Estimated by a model fitted to DFT

surrogate DFT-HSE06 run on m-hafnia, La_Hf–Nᵢ center finished: binding energy (positive if they attract) (between neutral defects) = 2.55 eV
ML-estimated DFT-HSE06 run on alpha-aluminum oxide (R3̄c), C_O–Cd_Al center finished: binding energy (positive if they attract) (between neutral defects) = 2.81 eV
ML-predicted DFT-HSE06 run on cubic diamond (carbon), Beᵢ–Kᵢ center finished: binding energy (positive if they attract) (Be_i(0) + K_i(+1) → Be_i–K_i(+1)) = 0.67 eV